Estimates for ideal, clean interfaces

estimated r2SCAN+rVV10 gives a V (110)/Nb₂C (0001) stack (remark: this method has passed no lab check, and failed one on pairs that react) a work of separation (WoS) of 5.2 J/m2.
estimated r2SCAN+rVV10 gives a film of FePt (001) on Bi₂Ti₄O₁₁ (201) (remark: this method failed a lab check: work of separation) a work of interfacial separation of 2.18 J/m2.